At the ML-DFT (r2SCAN) level, SrHgGe [Pnma] shows an elastic constant (C44) of 30.7 GPa.
According to ML-DFT (r2SCAN), Sr2Pt4P3 [I-4m2] has an elastic constant (C44) of 44.6 GPa.
According to ML-DFT (r2SCAN), MnTi2Pd4As4 [Pm] has an elastic constant (C44) of 50.3 GPa.
According to ML-DFT (r2SCAN), LaNiPdZn [P-1] has an elastic constant (C44) of 30.0 GPa.
According to ML-r2SCAN+U, BaVCrNiF9 [Cc] has an elastic constant (C44) of 30.7 GPa.
According to ML-DFT (r2SCAN), Bi2VTe5 [P-1] has an elastic constant (C44) of 13.3 GPa.
According to ML-DFT (r2SCAN), TiMnBi2Ir2Al2 [C2] has an elastic constant (C44) of 52.0 GPa.
At the ML-DFT (r2SCAN) level, MgGe2B6Ru6 [I4/mmm] shows an elastic constant (C44) of 90.3 GPa.
According to ML-r2SCAN+rVV10, CdGa2SnAs4 [I-42m] has an elastic constant (C44) of 44.3 GPa.
According to ML-r2SCAN+rVV10, Ca2N2S [C2/c] has an elastic constant (C44) of 37.8 GPa.
According to ML-DFT (r2SCAN), Sc2Cu2Ir3 [C2/m] has an elastic constant (C44) of 88.7 GPa.
At the ML-DFT (r2SCAN) level, La4Fe3ZnSi4 [P-42m] shows an elastic constant (C44) of 34.9 GPa.
At the ML-DFT (r2SCAN) level, BaCaPtSi3 [Fmmm] shows an elastic constant (C44) of 27.3 GPa.
According to ML-r2SCAN+rVV10, NaY3SnTe5Se [P42/m] has an elastic constant (C44) of 19.5 GPa.
At the ML-DFT (r2SCAN) level, CdZnSe2 [I-42d] shows an elastic constant (C44) of 30.3 GPa.
At the ML-r2SCAN+rVV10 and r2SCAN level, CuAl2SiBS7 [P31] shows an elastic constant (C44) of 25.3 GPa.
According to ML-r2SCAN+rVV10, Cu2B3TeP3Se15 [P61] has an elastic constant (C44) of 15.9 GPa.
According to ML-DFT (r2SCAN), Y2Ir4CuP3 [P-6] has an elastic constant (C44) of 79.6 GPa.
According to ML-DFT (r2SCAN), YLuTa4Bi2S16 [Pmm2] has an elastic constant (C44) of 13.7 GPa.
At the ML-DFT (r2SCAN) level, TiIn3 [I4/mmm] shows an elastic constant (C44) of 49.4 GPa.
According to ML-DFT (r2SCAN), Fe2GeS [I-42d] has an elastic constant (C44) of 44.2 GPa.
At the ML-DFT (r2SCAN) level, Nb2RuSrSn2 [I-42d] shows an elastic constant (C44) of 38.9 GPa.
At the ML-DFT (r2SCAN) level, K3H6TeO6F3 [R-3c] shows an elastic constant (C44) of 11.0 GPa.
According to ML-DFT (r2SCAN), MnRu3Ga2 [Cmmm] has an elastic constant (C44) of 141.7 GPa.